Surrogate-model predictions

Calculations on Ti_i with charge +2 in InGaZnO4 (P2/m) (ordered crystalline) with estimated r2SCAN yield a migration enthalpy of 1.1 eV.
Calculations on the Cu_i-Na_i pair in rutile TiO2 (P42/mnm) with ML-predicted HSE06 yield a binding energy (positive if they attract) (Fermi level at mid-gap) of 0.08 eV.
Calculations on iron on the silicon site next to a N_i interstitial in 3C-SiC (F-43m) with ML-HSE06 (remark: shallow levels aren't counted) yield a depth of the +2/+1 level below the CBM of 2.13 eV.
Calculations on a complex of substitutional fluorine on the oxygen sublattice and interstitial copper in α-quartz SiO2 with surrogate HSE06 yield a pair binding energy (F_O(-1) + Cu_i(+1) → F_O–Cu_i(0)) of 2.59 eV.
With ML-estimated HSE06, we obtain for the Lu_Zr-Sb_Zr complex in monoclinic ZrO2 a binding energy associated with Lu_Zr(0) + Sb_Zr(+1) → Lu_Zr–Sb_Zr(+1) of 0.2 eV.
Calculations on the +3 state of mobile interstitial Pd in wurtzite GaN with surrogate r2SCAN yield a kinetic barrier to long-range diffusion of 1.27 eV.
Calculations on the K_Al-Li_Al pair in α-Al2O3 with ML-predicted HSE06 yield a charge-conserving binding energy for K_Al(0) + Li_Al(0) → K_Al–Li_Al(0) of 2.63 eV.
With estimated HSE06, we obtain for Nb substituting for B and the Nb_B substitutional defect on neighbouring sites in cubic BN (remark: shallow levels aren't counted) a ε(+3/+2) referenced to the valence band edge of 1.58 eV.
With ML-predicted HSE06, we obtain for a nearest-neighbor pair of an extra, interstitial Ni atom and Cu at a Mg site in rock-salt MgO (remark: shallow levels aren't counted) a thermodynamic charge transition level (+3/+2) from the valence band of 0.45 eV.
Calculations on Al on Si's site next to Cu on Si's site in SiGe, ordered as zinc blende (the real alloy is random) with ML-estimated HSE06 yield a binding energy of the neutral pair of 0.24 eV.
Calculations on a complex of N occupying one O site and a single Ni interstitial at nearest-neighbour separation in monoclinic HfO2 with ML-HSE06 yield a fixed-charge binding energy (q = -3) of -0.04 eV.
With surrogate HSE06, we obtain for a complex of a S_As substitution and a Fe atom at an interstitial site in cubic GaAs (remark: shallow levels aren't counted) a +2/+1 thermodynamic level below the CBM of 1.03 eV.
Calculations on the first-neighbour pair formed by a single Fe interstitial and one O atom in an interstitial position in beta-Si3N4 (P63/m) with estimated HSE06 (remark: shallow levels aren't counted) yield a ε(+1/0) above the valence band maximum of 1.66 eV.
Calculations on Mg on Zr's site next to a vacancy of Zr in HfZrO4 (Pc) (an ordered alloy) with surrogate HSE06 yield a binding energy with pair and constituents neutral of 1.57 eV.
Calculations on an Ag atom occupying a Si site paired with Zn replacing a Si atom in diamond cubic Si (Fd-3m) with ML-predicted HSE06 yield a binding energy for E_F pinned at the conduction band's bottom of 0.8 eV.
With surrogate HSE06, we obtain for the 1NN complex of a single Cu interstitial with substitutional P on the Ge site in α-quartz GeO2 (P3121) a complex binding energy for total charge +2 of -0.69 eV.
With estimated HSE06, we obtain for a C_i interstitial beside In at a Zn site in B4 ZnO a complex binding energy with E_F at the conduction band's bottom of 0.1 eV.
With ML-estimated HSE06, we obtain for substitutional Ga on the P sublattice paired with Si replacing an In atom in zinc-blende InP a pair binding energy at total charge -1 of 1 eV.
With ML-HSE06, we obtain for Re substituting for In immediately neighbouring the Ga-on-In substitution in bixbyite In2O3 (remark: shallow levels aren't counted) a E(+3/+2) − E_VBM of 1.99 eV.
With estimated HSE06, we obtain for a nearest-neighbor pair of a V_Se vacancy and manganese substituting for tungsten in 2H-WSe2 (remark: shallow levels aren't counted) a 0/-1 ionization level above the VBM of 0.88 eV.
With surrogate HSE06, we obtain for Li on Ge's site next to Te on Ge's site in Ge-I a binding energy (positive if they attract) (Li_Ge(-3) + Te_Ge(+2) → Li_Ge–Te_Ge(-1)) of 2.11 eV.
With estimated HSE06, we obtain for the Nb_Ga-Cr_i pair in In0.5Ga0.5As, with In and Ga in alternate (001) planes (the real alloy is mostly random) an energy gain upon Nb_Ga(0) + Cr_i(+2) → Nb_Ga–Cr_i(+2) of 0.41 eV.
With ML-DFT (r2SCAN), we obtain for interstitial vanadium diffusion in Ga2O3 (C2/m) (β-phase, doubly positive) a migration barrier of 0.89 eV.
Calculations on a complex of Se at an O site and a Ni_i interstitial in bixbyite Sc2O3 with ML-estimated HSE06 yield a pair binding energy for a Fermi level at the conduction band's bottom of 0.72 eV.
With estimated r2SCAN, we obtain for Au_i in charge state -1 in LiTaO3 (R3c) (rhombohedral) a rate-limiting migration barrier of 1.31 eV.